These calculated values have been blurred a little, so none is exact.

Entry for a WSi$_2$N$_4$/ZrNCl heterobilayer: approximate r2SCAN+rVV10 with HSE06 band edges electron barrier from the lower sheet into the upper = 1.30 eV.
We consider a GaS/PbFI heterobilayer, for which the approximate r2SCAN+rVV10 with HSE06 band edges electron barrier from the lower sheet into the upper is 0.18 eV.
Turning to a Bi$_2$Se$_3$/In2Se3-oct heterobilayer, the approximate r2SCAN+rVV10 with HSE06 band edges electron barrier from the lower sheet into the upper amounts to about 0.03 eV.
For the electron barrier from the lower sheet into the upper of a Bi$_2$Te$_2$Se/WSe$_2$ heterobilayer, approximate r2SCAN+rVV10 with HSE06 band edges yields about -1.40 eV.
Entry for a MoSTe/PtSe$_2$ heterobilayer: approximate r2SCAN+rVV10 with HSE06 band edges electron barrier from the lower sheet into the upper = about 0.97 eV.
For a HfNI/In2Se3-tet heterobilayer, approximate r2SCAN+rVV10 with HSE06 band edges gives the electron barrier from the lower sheet into the upper as 0.26 eV.
